Learned estimates of DFT results for materials that may not exist.

ML-DFT (PBEsol) predicts that LiCeGe13Pt4Au2 (P4/nmm) has a predicted band-gap energy of 0.00 eV.

ML-r2SCAN meta-GGA predicts that Zr6In6Pt3Rh (P6_3mc, no. 186) has a predicted band-gap energy of 0.00 eV.

ML-r2SCAN meta-GGA gives SrHfAg7F20 (R3m) a predicted band-gap energy of 0.00 eV.

ML-r2SCAN meta-GGA predicts that Nb2Cr4C3 (Pmma, no. 51) has a predicted band-gap energy of 0.00 eV.

ML-r2SCAN meta-GGA gives TePdZnIn (Pbam, no. 55) a predicted band-gap energy of 0.00 eV.

ML-r2SCAN meta-GGA gives LiY2Ir3 (P6_3/mmc, no. 194) a predicted band-gap energy of 0.00 eV.

ML-r2SCAN meta-GGA predicts that Ca3MgNi3Ru (P-1, no. 2) has a predicted band-gap energy of 0.00 eV.

ML-r2SCAN meta-GGA gives Mn6ZnAl2 (I4/mmm, no. 139) a predicted band-gap energy of 0.00 eV.

ML-r²SCAN+rVV10 predicts that In4Ga8Se15S3 (Pna2_1, no. 33) has a predicted band-gap energy of 1.66 eV.

ML-r2SCAN meta-GGA predicts that TaNb2V (P2/m, no. 10) has a predicted band-gap energy of 0.00 eV.

ML-r²SCAN+rVV10 predicts that Au2CuAsTe4 (I-42m, no. 121) has a predicted band-gap energy of 0.00 eV.

ML-r2SCAN meta-GGA gives Ba2Ti4V5SiSb6 (I-4m2, no. 119) a predicted band-gap energy of 0.00 eV.